ZrTi4VC4 (space group C2/m) by ML-DFT-r2SCAN -> shear modulus 106 GPa
Rh3Cu2 (space group C2/m) by ML-DFT-PBEsol -> shear modulus 100 GPa
Ti3Cu5B2 (space group P4/mbm) by ML-DFT-r2SCAN -> shear modulus 84 GPa
Cs3Fe3(BO3)4 (space group P-43m) by ML-r2SCAN+U -> shear modulus 19.2 GPa